Estimates for ideal, clean interfaces

Within ML-r2SCAN+rVV10, the P-43m Cu₃VS₄(110)/P2/c InNbO₄(110) interface is found to have a W_sep of 0.98 J/m^2.